| formula | method | remark | electron barrier [eV] |
|---|---|---|---|
| P42/mnm TaO2(100) on C2/c LaNbO4(010) | ML-r2SCAN+rVV10 with HSE06 band edges | this method failed a lab check | 0.73 |
| P63/mmc C(0001) on R-3m Cs2O(0001) | ML-r2SCAN+rVV10 with HSE06 band edges | this method failed a lab check | 1.66 |
| Na(111) (Im-3m)/AlGaN2(100) (Pmc21) [wurtzite (11-20)] | ML-r2SCAN+rVV10 with HSE06 band edges | this method failed a lab check | 1.72 |
| TiAl(110) (P4/mmm)/YScO3(100) (Pnma) | ML-r2SCAN+rVV10 with HSE06 band edges | this method failed a lab check | 2.03 |
| SrPd2(111) (Fd-3m)/PbS(100) (Fm-3m), lattice match 2 | ML-r2SCAN+rVV10 with HSE06 band edges | this method failed a lab check | -0.26 |
| Sm(0001) (P63/mmc)/AlGaN2(010) (Pmc21) [wurtzite (10-10)] | ML-r2SCAN+rVV10 with HSE06 band edges | this method failed a lab check; 4f levels left out | 1.80 |
| Hf3AlN(001) (Cmcm)/NbO2(101) (I41/a) | ML-r2SCAN+rVV10 with HSE06 band edges | this method failed a lab check | 0.33 |
| HoRh(100) (Pm-3m)/Cs2PtC2(10-10) (P-3m1) | ML-r2SCAN+rVV10 with HSE06 band edges | this method failed a lab check; 4f levels left out | 0.84 |
| ScB2(0001) (P6/mmm)/CuAlTe2(001) (I-42d) | ML-r2SCAN+rVV10 with HSE06 band edges | this method failed a lab check | 1.62 |
| PtSi(011) (Pnma)/ZnSiN2(010) (Pna21) | ML-r2SCAN+rVV10 with HSE06 band edges | this method failed a lab check | 2.30 |
| LaSb(100) (Fm-3m)/Rb2O(111) (Fm-3m) | ML-r2SCAN+rVV10 with HSE06 band edges | this method failed a lab check | 2.07 |
| Pm-3n V3Ge(100) on Pnma Cs2S(100) | ML-r2SCAN+rVV10 with HSE06 band edges | this method failed a lab check | 1.24 |